Machine-learning estimates for possibly hypothetical materials:

| Compound | Functional | Remark | Result |
|---|---|---|---|
| amorphous Ga64Sc36 oxide | ML-DFT-r2SCAN | a learned potential made the glass | energy of formation -2.7 eV per atom |
| amorphous SiO2/HfO2 with a dipole layer of Ta oxide (3.6×10¹⁴ cations/cm²) | ML-DFT-r2SCAN | a learned potential made the glass; this method failed a lab check; the HfO2 is largely crystalline | Vt shift -0.22 V |